{"formula": "InAuTe", "sg": "P213", "case": "(110) surface", "xc": "an ML model of the study of adsorption in HSE06+D4 (starting from r2SCAN's structures)", "HCOO adsorption energy (HSE06+D4) [eV]": -1.10}
{"formula": "hexagonal La3CuSiS7", "sg": "P63", "case": "Ho_La, growth conditions most conducive to defect formation", "xc": "ML-r2SCAN with HSE06 band edges", "remark": "further charges may be stable", "defect formation energy at mid-gap [eV]": 0.14}
{"formula": "R-3m CdCl2(0001) on P63/mmc Tl(0001)", "xc": "ML-r2SCAN+rVV10", "remark": "this method failed a lab check", "separation work [J m-2]": 0.31}
{"formula": "Mg16Al6O21", "sg": "Cm", "xc": "ML-DFT-PBEsol", "elastic shear modulus [GPa]": 97}
{"formula": "amorphous As55Se29Te10S6", "xc": "ML-DFT-r2SCAN", "remark": "a learned potential made the glass", "low-frequency dielectric constant": 13.8}
{"formula": "tetragonal Cs2K5O2Br3", "sg": "I4/mmm", "case": "(112) surface, from the bulk band edges", "xc": "ML-DFT-HSE06", "VBM depth below vacuum [eV]": 2.73}
{"formula": "triclinic CsK2AlCdSe6", "sg": "P-1", "case": "(111) surface", "xc": "ML-DFT-r2SCAN", "surface energy σ [J m-2]": 0.18}
{"formula": "AcScWO6", "sg": "P-31c", "case": "(10-10) surface", "xc": "ML-DFT-r2SCAN", "VBM depth below vacuum [eV]": 6.48}
{"formula": "orthorhombic Y3Ge4(001) contact to cubic InAs(110)", "xc": "ML-r2SCAN+rVV10 with HSE06 band edges", "remark": "this method failed a lab check", "n-type SBH [eV]": -0.36}
{"formula": "F-43m BAs(110) on Pnma BeAl2O4(100)", "xc": "ML-r2SCAN+rVV10 with HSE06 band edges", "VBM of BAs relative to BeAl2O4 [eV]": 3.31}
{"formula": "monoclinic Zr2BeSi", "sg": "P21/m", "case": "(100) surface", "xc": "ML-DFT-r2SCAN", "surface energy σ [J m-2]": 1.81}
{"formula": "Al9CdAg4Os", "sg": "P3m1", "xc": "ML-DFT-r2SCAN", "predicted E_g [eV]": 0.00}
{"formula": "CuTe3Pb6I7", "sg": "C2/m", "case": "at 300 K", "xc": "ML-DFT-r2SCAN", "isotopically pure lattice thermal conductivity [W/mK]": 0.41}
{"formula": "trigonal Rb2CdGaPtRh7", "sg": "P-3m1", "xc": "ML-DFT-r2SCAN", "formation energy [eV/atom]": -0.02}
{"formula": "Ti2Ni2Sn", "sg": "P42/mnm", "xc": "ML-r2SCAN+rVV10", "formation energy [eV/atom]": -0.48}
{"formula": "rhombohedral LaGaTe2", "sg": "R-3m", "xc": "ML-r2SCAN+rVV10", "electron effective mass m* [m_0]": 0.54}
{"formula": "orthorhombic Y4PbS2", "sg": "Cmcm", "xc": "ML-DFT-r2SCAN", "predicted E_g [eV]": 0.00}
{"formula": "crystalline Zr3WC4 on top of a-SiO2", "xc": "ML-DFT-r2SCAN", "remark": "a learned potential made the glass", "unrelaxed work of separation [J m-2]": 1.04}
{"formula": "rhombohedral Li3Lu6Cu3Te8Se4", "sg": "R3m", "case": "(10-17) surface", "xc": "ML-r2SCAN+rVV10", "surface energy σ [J m-2]": 0.58}
{"formula": "Mo3Ni20C6", "sg": "Fm-3m", "xc": "ML-DFT-PBEsol", "bulk modulus K [GPa]": 272}
{"formula": "monoclinic Mg2OSe", "sg": "Cm", "case": "v_Se, growth conditions most conducive to defect formation", "xc": "ML-r2SCAN+rVV10 with HSE06 band edges", "remark": "further charges may be stable", "defect formation energy at mid-gap [eV]": 0.91}
{"formula": "amorphous Si-Mg-Na-O (cation ratio Si:Mg:Na = 65:26:9)", "xc": "ML-DFT-r2SCAN", "remark": "a learned potential made the glass", "low-frequency dielectric constant": 5.67}
{"formula": "tetragonal La2NiPt4In3", "sg": "P-4m2", "xc": "ML-DFT-r2SCAN", "predicted E_g [eV]": 0.00}
{"formula": "KSrAs3S7", "sg": "P-1", "xc": "ML-r2SCAN+rVV10", "remark": "without LO-TO splitting", "highest phonon wavenumber at q = 0 (without LO–TO splitting) [cm⁻¹]": 435}